Learned estimates of DFT results for possibly hypothetical materials (not simulated directly):

Q: What does ML-r2SCAN meta-GGA give for a (010)-oriented surface of wurtzite-stannite MnCu₂SiS₄ (from the bulk band edges)?
A: The ionization energy is 5.3 eV.

Q: What does ML-HSE06 hybrid DFT give for a (010)-oriented surface of BaCS₃ in C222₁ (from the bulk band edges)?
A: The ionization energy is 6.2 eV.

Task: estimate the ML-HSE06 hybrid DFT result for a (121)-oriented surface of Nb₃Pb₂AgO₁₀ in Imm2 (from the bulk band edges).
Answer: ionization energy 6.8 eV

Task: estimate the ML-HSE06 hybrid DFT result for a (010)-oriented surface of CuRb₄F₇ in C2/m (from the bulk band edges).
Answer: ionization energy 6.6 eV

Q: What does ML-HSE06 hybrid DFT give for a (100)-oriented surface of Cr₃MgS₄ in C2/c (from the bulk band edges)?
A: The ionization energy is 5.3 eV.

Q: What does ML-HSE06 hybrid DFT give for a (101)-oriented surface of Ga₆Ba₅O₁₄ in P2₁/c (from the bulk band edges)?
A: The ionization energy is 6.0 eV.

Task: estimate the ML-r2SCAN meta-GGA result for a (10-11)-oriented surface of BaMg(CO₃)₂ (barium magnesium carbonate) in R-3 (from the bulk band edges).
Answer: ionization energy 6.3 eV

Task: estimate the ML-r2SCAN meta-GGA result for a (20-1)-oriented surface of AuSiNS in C2/c (from the bulk band edges).
Answer: ionization energy 5.8 eV